Formula & Space group & System & Functional & Remark & Result \\
\hline
amorphous Ga2O3–SiO2–MgO (27.4 mol% Ga2O3, 53.5 mol% SiO2, 19.1 mol% MgO) & - & - & ML-r²SCAN with HSE06's shift & a learned potential made the glass; this method failed a lab check & predicted E_Tauc 4.5 eV \\
Hf1 S5 Y2 & Cmcm, no. 63 & - & ML-r²SCAN+rVV10 & - & E_form -2.1 eV per atom \\
Al14 Co5 Mo7 O50 Rh1 & P-1, no. 2 & - & ML-HSE06 hybrid DFT & - & predicted energy band gap 2.1 eV \\
Ni2 S1 Y6 & P21/c, no. 14 & - & ML-r2SCAN meta-GGA & - & plasma energy 1.5 eV \\
Ni(001) on Ta-ended Ta2N(0001) (ε-Fe2N structure) & - & - & ML-r²SCAN+rVV10 & this method failed a lab check & separation work 5.9 J/m2 \\
Al1 As4 Ga3(100) & P-43m, no. 215 & from the bulk band edges & ML-r²SCAN+rVV10 & - & ionisation energy 5.0 eV \\
H22 I6 N24 S6 & P-1, no. 2 & - & ML-r²SCAN+rVV10 & - & hole effective mass mp* 4 m_e \\
α-Al(100)/Pu2C3-type Y2C3(100) stack & - & - & ML-r²SCAN+rVV10 & this method failed a lab check & ideal work of separation (W_sep) 1.8 J/m2 \\
amorphous Si0.52La0.4Mg0.08O1.21N0.34 & - & - & ML-r2SCAN meta-GGA & a learned potential made the glass & predicted Eg (with band tails) 3.4 eV \\
Cd7 Te8 Zn1 & F-43m, no. 216 & interstitial cadmium diffusion, ion charge: 2, path: the easiest & ML-HSE06 on a learned potential's paths & - & activation energy for migration 0.6 eV \\
crystalline Au3Ti on a HfO2 substrate & - & - & ML-r2SCAN meta-GGA & a learned potential made the glass & unrelaxed work of adhesion 2.4 J/m2 \\
In0.5Al0.5As0.6875P0.3125/In0.1875Al0.8125As on In0.75Al0.25As(001) & - & - & ML-HSE06+SOC & this method failed a lab check & conduction-band edge of In0.1875Al0.8125As above that of In0.5Al0.5As0.6875P0.3125 0.1 eV \\
C4 La3 Sr1 & Pm-3m, no. 221 & - & ML-r2SCAN meta-GGA & - & predicted energy band gap 0.0 eV \\
Bi2 Cr1 Sr1 & R-3m, no. 166 & - & ML-r²SCAN+rVV10 & - & plasma energy 2.9 eV \\
monolayer Sb2Te3/Ni(111) interface & - & - & ML-r²SCAN+rVV10 with HSE06 band edges & this method failed a lab check & electron barrier height -0.3 eV \\
Al3 As4 Co7 Ga3 O26 & P-1, no. 2 & - & ML-r²SCAN+U & - & electron effective mass 0.5 m_e \\
trigonal CdF2(10-10)/orthorhombic Ag2SO4(001) interface & - & - & ML-r²SCAN+rVV10 with HSE06 band edges & - & valence-band edge of CdF2 above that of Ag2SO4 -2.7 eV \\
La4 Pt1 Si3 & Pmm2, no. 25 & - & ML-r2SCAN meta-GGA & - & predicted energy band gap 0.0 eV \\
SrZnF4 & P21/c & - & ML-r2SCAN meta-GGA & - & electron effective mass 0.6 m_e \\
LiSrAlCl6 & P63/m & at 300 K & ML-r2SCAN meta-GGA & - & lattice thermal conductivity without isotope scattering 1.0 W m⁻¹ K⁻¹ \\
Cr6 Fe1 Rh1(102) & P4/mmm, no. 123 & - & ML-r2SCAN meta-GGA & - & vacuum work function 4.2 eV \\
Ga1 Ni6 Zn1 & P4/mmm, no. 123 & - & ML-r2SCAN meta-GGA & - & incompressibility 197 GPa \\
SiO2(001) [P41212]/cubic CdF2(111) interface & - & - & ML-r²SCAN+rVV10 with HSE06 band edges & - & valence-band edge of SiO2 above that of CdF2 1.0 eV \\
Ag1 F6 Pd1 & Cc, no. 9 & - & ML-GW (G0W0 from r²SCAN) & - & predicted energy band gap 2.2 eV \\